Estimated by a model fitted to DFT

Sn(100) on a GeO₂(101) (rutile structure) substrate
functional: ML-predicted r2SCAN+rVV10
remark: this method failed a lab check: a work of adhesion's change between two substrates
work of separation: 0.95 J/m²

TiH₂(101) grown on rhombohedral MoS₂(0001)
functional: ML-predicted r2SCAN+rVV10
remark: this method failed a lab check: work of separation
work of separation: 1.24 J/m²